# Output of a DFT surrogate for materials that may not exist

Within an ML model of a dielectric-dependent hybrid + SOC, the CaTiO3–KNb0.75Ta0.25O3 heterointerface on Ca0.5Pb0.5HfO3(001) (remark: this method failed a lab check) is found to have an electron barrier from the first layer into the second layer of -0.68 eV.
Within an ML model of a dielectric-dependent hybrid + SOC, the PbGeO3–BiAlO3 heterointerface on K0.5Ag0.5TaO3(001) (remark: this method failed a lab check) is found to have an electron barrier from the first layer into the second layer of 1.66 eV.
the β-AlGaO3–β-Al0.75In0.5Ga0.75O3 heterointerface on β-Al1.5Ga0.5O3(010) was studied in an ML model of a dielectric-dependent hybrid + SOC (remark: this method failed a lab check), where its electron barrier from the first layer into the second layer equals -1.35 eV.
Within an ML model of a dielectric-dependent hybrid + SOC, the NaNb0.5Ta0.5O3–NaNb0.25Ta0.75O3 heterointerface on KTaO3(001) (remark: this method failed a lab check) is found to have an electron barrier from the first layer into the second layer of 0.14 eV.